the ZrY/a-ZrO₂ interface was studied in ML-r2SCAN (remark: a learned potential made the glass; this method failed a lab check), where its metal gate effective work function equals 3.60 eV. Within ML-r2SCAN, the largely disordered Hf₃La/a-Al₂O₃ interface (remark: a learned potential made the glass; this method failed a lab check) is found to have a metal gate effective work function of 3.36 eV. Within ML-r2SCAN, largely disordered Au3Ca on amorphous ZrO2 with 4.5 O/nm² between them (remark: a learned potential made the glass; this method failed a lab check) is found to have a metal gate effective work function of 4.87 eV. Within ML-r2SCAN, the crystalline MoZrC₂/a-ZrO₂ interface, with 7 O/nm² at the interface (remark: a learned potential made the glass; this method failed a lab check) is found to have a metal gate effective work function of 3.99 eV. the IrCa/a-HfO₂ interface, with 2 O/nm² at the interface was studied in ML-r2SCAN (remark: a learned potential made the glass; this method failed a lab check), where its metal gate effective work function equals 3.49 eV. SrV on amorphous SiO2 was studied in ML-r2SCAN (remark: a learned potential made the glass; this method failed a lab check), where its metal gate effective work function equals 2.88 eV. Within ML-r2SCAN, the largely disordered BeRh/a-Al₂O₃ interface, with 2 O/nm² at the interface (remark: a learned potential made the glass; this method failed a lab check) is found to have a metal gate effective work function of 4.56 eV. Within ML-r2SCAN, the crystalline InTi/a-ZrO₂ interface, with 2 O/nm² at the interface (remark: a learned potential made the glass; this method failed a lab check) is found to have a metal gate effective work function of 3.73 eV. crystalline Ir3Ru on amorphous HfO2 was studied in ML-r2SCAN (remark: a learned potential made the glass; this method failed a lab check), where its metal gate effective work function equals 4.95 eV. Zr3Sr on amorphous Al2O3 with 4.5 O/nm² between them was studied in ML-r2SCAN (remark: a learned potential made the glass; this method failed a lab check), where its metal gate effective work function equals 3.19 eV. the largely disordered Y₃Ir/a-Al₂O₃ interface was studied in ML-r2SCAN (remark: a learned potential made the glass; this method failed a lab check), where its metal gate effective work function equals 3.29 eV. the Os₃Ir/a-Al₂O₃ interface was studied in ML-r2SCAN (remark: a learned potential made the glass; this method failed a lab check), where its metal gate effective work function equals 4.70 eV. Within ML-r2SCAN, the AuTi/a-ZrO₂ interface (remark: a learned potential made the glass; this method failed a lab check) is found to have a metal gate effective work function of 3.89 eV. Within ML-r2SCAN, the AgSr/a-ZrO₂ interface, with 7 O/nm² at the interface (remark: a learned potential made the glass; this method failed a lab check) is found to have a metal gate effective work function of 3.78 eV. the crystalline W₃Ti/a-HfSiO₄ interface was studied in ML-r2SCAN (remark: a learned potential made the glass; this method failed a lab check), where its metal gate effective work function equals 4.24 eV. Within ML-r2SCAN, the GaTi/a-HfO₂ interface, with 7 O/nm² at the interface (remark: a learned potential made the glass; this method failed a lab check) is found to have a metal gate effective work function of 4.06 eV. Within ML-r2SCAN, the crystalline W₃GaC₄/a-HfO₂ interface (remark: a learned potential made the glass; this method failed a lab check) is found to have a metal gate effective work function of 4.28 eV. Within ML-r2SCAN, the Be₃Mg/a-SiO₂ interface (remark: a learned potential made the glass; this method failed a lab check) is found to have a metal gate effective work function of 3.33 eV. Within ML-r2SCAN, the largely disordered magnesium/a-Al₂O₃ interface (remark: a learned potential made the glass; this method failed a lab check) is found to have a metal gate effective work function of 3.30 eV. the Zr₃Cd/a-ZrO₂ interface was studied in ML-r2SCAN (remark: a learned potential made the glass; this method failed a lab check), where its metal gate effective work function equals 3.69 eV. Within ML-r2SCAN, the Pd₃Ga/a-Al₂O₃ interface (remark: a learned potential made the glass; this method failed a lab check) is found to have a metal gate effective work function of 4.70 eV. the crystalline W₃Lu/a-HfO₂ interface was studied in ML-r2SCAN (remark: a learned potential made the glass; this method failed a lab check), where its metal gate effective work function equals 3.67 eV. the crystalline Ru₃Hf/a-Al₂O₃ interface was studied in ML-r2SCAN (remark: a learned potential made the glass; this method failed a lab check), where its metal gate effective work function equals 4.31 eV. Within ML-r2SCAN, the CaSr/a-ZrO₂ interface (remark: a learned potential made the glass; this method failed a lab check) is found to have a metal gate effective work function of 3.50 eV. Within ML-r2SCAN, the GaTi/a-HfO₂ interface (remark: a learned potential made the glass; this method failed a lab check) is found to have a metal gate effective work function of 3.78 eV. the Y₃Ni/a-Al₂O₃ interface, with 2 O/nm² at the interface was studied in ML-r2SCAN (remark: a learned potential made the glass; this method failed a lab check), where its metal gate effective work function equals 3.33 eV. Within ML-r2SCAN, the V₃Zr/a-Al₂O₃ interface (remark: a learned potential made the glass; this method failed a lab check) is found to have a metal gate effective work function of 3.65 eV. Within ML-r2SCAN, the crystalline Zr₃WC₄/a-ZrO₂ interface (remark: a learned potential made the glass; this method failed a lab check) is found to have a metal gate effective work function of 3.96 eV. the crystalline RhC/a-Al₂O₃ interface was studied in ML-r2SCAN (remark: a learned potential made the glass; this method failed a lab check), where its metal gate effective work function equals 4.50 eV. Within ML-r2SCAN, the crystalline Nb₃YN₄/a-Al₂O₃ interface (remark: a learned potential made the glass; this method failed a lab check) is found to have a metal gate effective work function of 3.67 eV. the crystalline IrW/a-Al₂O₃ interface, with 7 O/nm² at the interface was studied in ML-r2SCAN (remark: a learned potential made the glass; this method failed a lab check), where its metal gate effective work function equals 5.77 eV. crystalline HfAlN2 on amorphous ZrO2 was studied in ML-r2SCAN (remark: a learned potential made the glass; this method failed a lab check), where its metal gate effective work function equals 3.60 eV.